| formula | space group | system | functional | remark | IP [eV] |
|---|---|---|---|---|---|
| KAgPbSe3O9 | No. 2 | (11-3) surface | ML-r²SCAN | - | 5.73 |
| BiNbO4 | C2/c | (010) surface | ML-r²SCAN | - | 6.77 |
| Ba2SrC6O6N6 | No. 148 | (0001) surface | ML-r²SCAN | - | 5.62 |
| Cs2Rb4Zn2O5 | No. 12 | (111) surface | ML-r²SCAN | - | 2.07 |
| CuCr2O7 | No. 15 | (100) surface | ML-r2SCAN+U+rVV10 | - | 8.55 |
| K5Li5V2O10 | No. 12 | (100) surface | ML-r²SCAN | - | 3.74 |
| BaSm2Te4 | No. 62 | (100) surface | ML-r²SCAN | 4f levels left out | 4.61 |
| Cd4MnSe5 | No. 82 | (210) surface | ML-r²SCAN | - | 5.82 |
| NaInBr3 | No. 147 | (0001) surface | ML-r2SCAN+rVV10 | - | 7.10 |
| Ga4SiSb2S | No. 121 | (102) surface | ML-r2SCAN+rVV10 | - | 4.98 |
| HfTaN3 | R3c | (11-23) surface | ML-r²SCAN | - | 5.53 |
| MgAl2Si3Se10 | No. 38 | (010) surface | ML-r²SCAN | - | 6.01 |
| Ba3Sr3In4P8 | No. 15 | (10-1) surface | ML-r²SCAN | - | 3.69 |
| K3Np3O6(BO3)2 | No. 189 | (0001) surface | ML-r²SCAN | - | 3.62 |
| BeSn3O4 | No. 225 | (111) surface | ML-r²SCAN | - | 4.78 |
| CaTi(SO4)3 | No. 147 | (01-11) surface | ML-r²SCAN | - | 8.13 |
| GaTaO4 | P4/nbm | (101) surface | ML-r²SCAN | - | 7.41 |
| SrInIO6 | No. 149 | (0001) surface | ML-r2SCAN+U | - | 5.05 |
| CsUBr6 | No. 148 | (31-42) surface | ML-r2SCAN+rVV10 | - | 6.76 |
| K2CdTe2 | No. 72 | (010) surface | ML-r2SCAN+rVV10 | - | 4.23 |
| MgInO(PO4) | No. 58 | (100) surface | ML-r²SCAN | - | 7.16 |
| Sr5Sb2Te2 | No. 64 | (100) surface | ML-r2SCAN+rVV10 | - | 4.23 |
| InSnGeP | Pmn21 | (010) surface | ML-r2SCAN+rVV10 | - | 4.70 |
| Co6SO12 | No. 2 | (101) surface | ML-r²SCAN | - | 6.40 |
| MgBeBr4 | No. 14 | (011) surface | ML-r²SCAN | - | 7.44 |
| K2TiF6 | P63mc | (11-20) surface | ML-r²SCAN | - | 9.12 |
| C17H16N4S | P-1 | (100) surface | ML-r²SCAN | - | 5.03 |
| HoCaO3Cl | No. 12 | (001) surface | ML-r2SCAN+rVV10 | 4f levels left out | 7.04 |
| Sr3SnS4 | No. 166 | (0001) surface | ML-r²SCAN | - | 5.40 |
| Ca5VP4 | No. 1 | (010) surface | ML-r²SCAN | - | 2.82 |
| Tm3Al5O12 | No. 6 | (110) surface | ML-r²SCAN | 4f levels left out | 6.15 |
| LiCa2LuHf3ZrO12 | No. 76 | (100) surface | ML-r²SCAN | - | 5.12 |